Formula & Symmetry & Case & Functional & Remark & Ionization energy [eV] \\
\hline
Al$_{4}$SSb$_{4}$Zn(110) surface & I-4, tetragonal & - & ML-r2SCAN+rVV10 & - & 5.16 \\
NNd$_{3}$Se$_{3}$(102) surface & Pnma, orthorhombic & - & ML-r2SCAN meta-GGA & 4f levels left out & 4.96 \\
BaNaS$_{6}$SbSn(111) surface & F-43m, cubic & - & ML-r2SCAN meta-GGA & - & 5.22 \\
F$_{7}$HO$_{2}$SnZn$_{4}$(01-12) surface & R-3, rhombohedral & - & ML-r2SCAN meta-GGA & - & 7.50 \\
Ba$_{2}$GeO$_{4}$ (barium orthogermanate) & Pnma, orthorhombic & (001) slab & ML-r2SCAN meta-GGA & - & 4.38 \\
Mg16Zn7BeSe16S8 & Pm & (10-1) surface & ML-r2SCAN meta-GGA & - & 6.29 \\
As$_{2}$Ba$_{4}$Te(110) surface & I-42d, tetragonal & - & ML-r2SCAN meta-GGA & - & 3.57 \\
Mg$_{2}$P$_{4}$SiSn(116) surface & I-42d, tetragonal & - & ML-r2SCAN meta-GGA & - & 5.45 \\